Output of a DFT surrogate for possibly hypothetical materials (not simulated directly).

Compound	Space group	System	Functional	Median lifetime of heat-carrying phonons [ps]
tetragonal BiZnAlS4	No. 126	absolute temperature 300 K	ML-r2SCAN+rVV10	27
hexagonal BaInReO6	No. 188	absolute temperature 300 K	ML-r2SCAN	8
trigonal LaPtTaO6	No. 163	absolute temperature 300 K	ML-r2SCAN	10
PrOCl	P321	at 300 K	ML-r2SCAN+rVV10	7
orthorhombic Fe(SO3)F	No. 56	absolute temperature 300 K	ML-r2SCAN+U	5
tetragonal Na2CaCr2O6	No. 139	absolute temperature 300 K	ML-r2SCAN+U	2.8
rhombohedral CsLaS2	No. 166	absolute temperature 300 K	ML-r2SCAN+rVV10	12
tetragonal CuMgInTe3	No. 81	absolute temperature 300 K	ML-r2SCAN	76